At the ML-r²SCAN level, Ca₂Pt₃Zn₄Sn [P3m1] shows a reflectance (450 nm) of 55.5 %.
According to ML-r²SCAN, Er₃NiGaS₇ [P4/mmm] has a hole mass (along c) of 3.1 m_e.
According to ML-r²SCAN, Na₂TlYF₈ [Pmmm] has an estimated least direct gap slope with log volume of -2.46 eV.
At the ML-r²SCAN level, Pd₃Ga₂ [I4/mmm] shows a rms Fermi velocity of 9.1 ×10⁵ m/s.
According to ML-r²SCAN, Sr₃B₄H₁₂O₃ [P6₃mc] has a largest thickness coupling k2 of 0.38 %.
According to ML-HSE, K₃SnSe₃ [P2₁/c] has an estimated least direct gap of 2.57 eV.
According to ML-r2SCAN+rVV10, Ba₂Ni₂Ga [P3̄m1] has a cohesive energy of 3.66 eV/atom.
At the ML-r²SCAN level, Mg₃MnIr₂Ga₃ [P6̄2m] shows an elastic constant (C11) of 212 GPa.
At the ML-r2SCAN+rVV10 level, NaCa₂ScB₂Br₆Cl₈ [P2₁2₁2₁] shows a distance to the next conduction band of 0.00 eV.
According to ML-r²SCAN, Li3La3Ag3SbS10 [P-421m] has a strongest infrared line's intensity of 1764 km/mol.
According to ML-r2SCAN+U, Li5TiCoCF15 [P21] has an estimated least direct gap of 2.74 eV.
According to ML-r2SCAN+rVV10 with HSE06 band edges, the cubic NaBr (100)/tetragonal CuGaS₂ (110) interface has a conduction offset (film less substrate) of 1.14 eV.
At the ML-r2SCAN+U level, Zr₃Mn₂Nb₃Sn₆O₂₆ [P2₁/c] (T = 300 K) shows a median speed (heat carriers) of 3.21 km/s.
At the ML-r2SCAN+rVV10 level, Lu₂S₂O₉ [C2] shows an elastic constant (C13) of 42 GPa.
According to ML-r2SCAN+rVV10, salesite (Cu(IO₃)(OH)) has a highest phonon frequency of 3530 cm-1.
At the ML-r²SCAN level, Mg₃Ag₂Ga₄ [P1̄] shows a resistivity times mean free path along best axis of 12.6 ×10⁻¹⁶ Ω m².